Estimated by a model fitted to DFT

## Ir$_3$Ge$_7$(110) [Im$\bar{3}$m] on tantalum pentoxide (100) [C2/c]
ML-r2SCAN+rVV10 results
remark: this method failed a lab check: work of separation
work of separation: 0.83 J/m²

## titanium aluminide (001) [P4/mmm] on barium orthoplumbate (110) [I4/mmm]
ML-r2SCAN+rVV10 results
remark: this method failed a lab check: work of separation
work of separation: 4.76 J/m²

## trinickel silicide (110) [Pm$\bar{3}$m] on Mn$_2$Au(110) [I4/mmm]
ML-r2SCAN+rVV10 results
work of separation: 3.67 J/m²

## TiAl(101) on LiGaO2(010) (β-NaFeO2 structure)
ML-r2SCAN+rVV10 results
remark: this method failed a lab check: a work of adhesion's change between two substrates
work of separation: 2.32 J/m²

## Pm-3m TmAu(100) on P-4m2 HgCdTe2(100) [zincblende (110)]
ML-r2SCAN+rVV10 results
remark: this method failed a lab check: work of separation
work of separation: 2.01 J/m²

## P-6m2 WC(10-10) on Fm-3m Co2MnSi(111)
ML-r2SCAN+rVV10 results
work of separation: 4.82 J/m²

## Im-3m Nb(110) on Pm-3m YPd3(110)
ML-r2SCAN+rVV10 results
work of separation: 3.95 J/m²

## divanadium carbide (110) [Pbcn] on calcium(111) [Fm$\bar{3}$m]
ML-r2SCAN+rVV10 results
work of separation: 2.37 J/m²

## AuZn(100) [Pm$\bar{3}$m] on magnesium(10$\bar{1}$0) [P6$_3$/mmc]
ML-r2SCAN+rVV10 results
work of separation: 2.43 J/m²

## diniobium carbide (201) [Pnma] on LaRh(001) [Cmcm]
ML-r2SCAN+rVV10 results
work of separation: 3.23 J/m²

## Zr$_5$Te$_4$(110) [I4/m] on indium fluoride (01$\bar{1}$2) [R$\bar{3}$c]
ML-r2SCAN+rVV10 results
remark: this method failed a lab check: work of separation
work of separation: 1.05 J/m²

## zirconium trialuminide (101) [I4/mmm] on vanadium monoboride (010) [Cmcm]
ML-r2SCAN+rVV10 results
work of separation: 4.09 J/m²

## Fm-3m Pb(100) on P2/c InNbO4(010)
ML-r2SCAN+rVV10 results
remark: this method failed a lab check: work of separation
work of separation: 0.62 J/m²

## Pm-3m HoHg(110) on Im-3m Ta(110)
ML-r2SCAN+rVV10 results
work of separation: 2.99 J/m²

## TiW(100) [Fd$\bar{3}$m] [bcc (100)] on hafnium disulfide (0001) [P$\bar{3}$m1]
ML-r2SCAN+rVV10 results
remark: this method failed a lab check: work of separation
work of separation: 2.02 J/m²

## niobium arsenide (101) [I4$_1$md] on sodium bromide (100) [Fm$\bar{3}$m]
ML-r2SCAN+rVV10 results
remark: this method failed a lab check: work of separation
work of separation: 0.35 J/m²